Output of a DFT surrogate for known or invented materials (not simulated directly):

## AgSnSbTe₃ (space group P3m1, No. 156), antimony vacancy
ML-HSE06 results
remark: further charges may be stable
ε(0/−) − E_v: 0.0 eV

## Ag₂PdSeS₂ (space group Imm2, No. 44), neutral silver vacancy, Ag-rich limit
ML-r2SCAN+rVV10 results
formation enthalpy: 0.7 eV

## Ca₄Nb₆Ni₂O₂₁ (space group R-3c, No. 167)
ML-HSE06 results
static dielectric constant κ: 28

## ZnS(001) covered by LaGa₂
ML-r2SCAN with HSE06 band edges results
remark: this method failed a lab check
n-type Schottky barrier height: 0.8 eV

## Pb₆O(AlO₃)₃Br (space group Pbcm, No. 57), (110) slab
ML-r2SCAN+rVV10 results
ionization potential: 5.5 eV

## ML SnS₂ on a VS₂ electrode
ML-r2SCAN+rVV10 results
work of separation without relaxation: 0.2 J/m²

## diamond(110) covered by YAu
ML-r2SCAN results
interfacial energy σ: 3.6 J/m²

## c-BN(001) covered by LaSi
ML-r2SCAN with HSE06 band edges results
remark: this method failed a lab check
n-type Schottky barrier height: 3.3 eV

## InGaAs₂ with an a-As₀.₈In₀.₂O₂.₃ overlayer
ML-r2SCAN with hybrid band edges results
remark: a learned potential made the glass; this method failed a lab check
electron barrier height: 1.4 eV

## NdAlO₃(11-20) (R-3c) grown on BaSnO₃(110) (Pm-3m)
ML-r2SCAN+rVV10 results
remark: this method failed a lab check
ideal work of separation: 3.2 J/m²

## Fe6Sn5Bi (space group P31m)
ML-r2SCAN results
intrinsic resistivity at 300 K: 46 micro-ohm cm

## orthorhombic Co₂P, (201) slab
ML-r2SCAN results
work function Φ: 4.7 eV

## non-crystalline Si₈As₂₅S₆₇ (at.%)
an ML model of a learned potential results
mass density ρ_m: 2.5 g cm⁻³

## V₂WS₂O₁₃ (space group C2, No. 5)
ML-r2SCAN+U results
bulk elastic modulus: 77 GPa

## non-crystalline C₆₄Si₂₉N₇ (2.548 g/cm3)
ML-r2SCAN+rVV10 results
remark: a learned potential made the glass
modulus of elasticity: 226 GPa

## Mg₁₀TeSeO₈ (space group R-3m, No. 166)
ML-r2SCAN results
formation energy per atom: -2.5 eV/atom

## Nd₁₄O₁₆(SeO₄)₅ (space group C2, No. 5), oxygen self-interstitial
ML-HSE06 results
remark: further charges may be stable; 4f levels left out
ε(+/0) − E_v: 1.0 eV

## Hf2CI2 (space group P-3m1)
ML-r2SCAN+rVV10 results
formation energy per atom: -1.0 eV/atom

## Cs₁₀Hg₂H₃Br₁₀ (space group C2/m, No. 12)
ML-r2SCAN+rVV10 results
formation energy per atom: -1.5 eV/atom

## SrSn₀.₇₅Zr₀.₂₅O₃/LaSc₀.₇₅Ga₀.₂₅O₃ interface on La₀.₅Y₀.₅ScO₃(001)
an ML model of a dielectric-dependent hybrid + spin-orbit coupling results
remark: this method failed a lab check
valence-band edge of SrZr₀.₂₅Sn₀.₇₅O₃ above that of LaGa₀.₂₅Sc₀.₇₅O₃: -0.7 eV

## Zr3N4 (space group I-43d), Nb on Zr's site
ML-HSE06 results
remark: further charges may be stable
ε(+/0) − E_v: 1.6 eV

## Al₃La on a-ZrO₂, with 2 O/nm² at the interface
ML-r2SCAN results
remark: a learned potential made the glass; this method failed a lab check
effective work function: 3.6 eV

## Li8TiP4 (space group P42mc)
ML-r2SCAN+rVV10 results
remark: without LO-TO splitting
maximum zone-center phonon frequency (no LO-TO splitting): 503 cm^-1

## Sr₂Y₈SnSi₅O₂₆ (space group P1, No. 1)
ML-r2SCAN results
shear elastic modulus: 60 GPa